K5CsH6 in C2/m, no. 12; ML-r2SCAN+rVV10 shifted to the HSE06 gap; onset of direct absorption at 1 per μm: 4.08 eV
CdY2O4 in Fd-3m; ML-r²SCAN; electron density of states mass: 0.40 m_e
non-crystalline Ti0.83Ca0.1Y0.07O1.27N0.4; ML-r2SCAN+rVV10 (remark: a learned potential made the glass); mean coordination of the cations: 5.61
WNbPt in Fmm2; ML-r²SCAN; interband ε2 (3 eV): 22.1